Formula  Space group  Case  Theory  Remark  Result
amorphous Si85Sc15 oxide  -  -  an ML model of a learned potential  -  mass density ρ_m 2.3 g/cm³
Ag0.5Na0.5NbO3/NaSb0.75Ta0.25O3 heterojunction on GdScO3(001)  -  -  an ML model of a dielectric-dependent hybrid + spin-orbit coupling  this method failed a lab check  conduction band discontinuity ΔE_c (positive if higher in NaTa0.25Sb0.75O3) 0.1 eV
triclinic Rb2Sr2Te5O15  P-1  -  ML-r²SCAN  -  G 33 GPa
amorphous Ti71N29  -  -  ML-r²SCAN  a learned potential made the glass  material density 4.7 g/cm³
Pd3Au on amorphous ZrO2  -  -  ML-r²SCAN  a learned potential made the glass; this method failed a lab check  EWF 4.9 eV
monoclinic SbH4PO4F6 (11-1) surface  C2/c  -  ML-r²SCAN+rVV10  -  ionization potential 9.1 eV
α-P4S7  -  O incorporated on the S sublattice (O_S), Δμ at the growth limit of lowest defect ΔH_f  ML-r²SCAN with HSE06 band edges  further charges may be stable  defect formation energy with E_F halfway between the VBM and CBM 0.3 eV
AgSn2  P-3m1  -  ML-r²SCAN+rVV10  -  bulk modulus B_0 64 GPa
AlGaN2 (000-1) covered by NiSi2  -  -  ML-r²SCAN  -  interface energy per unit area 1.1 J/m2
orthorhombic Ge2SiS6  I2_12_12_1  S interstitial (S_i)  ML-r²SCAN with HSE06 band edges  further charges may be stable  (+1/0) charge transition level above the VBM 0.8 eV
monoclinic SrZr2O5  P2_1/c  -  ML-r²SCAN  without LO-TO splitting  top zone-centre optical mode 774 cm-1
BaCdO2  R-3m  -  ML-r²SCANh  -  estimated bandgap energy 2.8 eV
monoclinic SrLaMgTaO6  Pc  Ca incorporated on the La sublattice (Ca_La)  ML-r²SCAN with HSE06 band edges  further charges may be stable  (0/-1) charge transition level above the VBM 0.9 eV
Ba2IrAl  R3m  (10-11) surface  ML-r²SCAN  -  surface energy 0.4 J/m2
tetragonal TiZn2Al (001) surface  I-4m2  -  ML-RPBE  -  hydrogen adsorption energy calculated with the RPBE functional -0.2 eV
ML BiOBr contacted by As (0001)  -  -  ML-r²SCAN+rVV10  -  W_ad (unrelaxed) 0.2 J/m2
BaAs2  C2/m  -  ML-r²SCAN+rVV10  -  E_form -0.9 eV atom⁻¹
As38Si16Ge11Se35 glass  -  -  ML-r²SCAN with HSE06's shift  a learned potential made the glass; this method failed a lab check  estimated Tauc gap 1.3 eV
hexagonal GdNHBr (21-30) surface  P6_3mc  -  ML-r²SCAN+rVV10  -  ionization potential 5.4 eV
Li3CuSe2  Pnna  -  ML-r²SCAN  -  effective mass (holes) 1.0 mₑ
tetragonal Ba2Pt4AgSi3  P-4m2  -  ML-r²SCAN  -  plasma energy 4.3 eV
orthorhombic Cs4WPtSbP3  Amm2  temperature: 300  ML-r²SCAN  -  mean κ_lat at 300 K with no phonon–isotope scattering (r2SCAN phonon BTE) 0.4 W/(m·K)
Th6Zr6SnPbN2  P21/m  -  ML-r²SCAN  -  plasma energy 2.5 eV
NdCo2P2  I4/mmm  -  ML-r²SCAN  4f levels left out  estimated bandgap energy 0.0 eV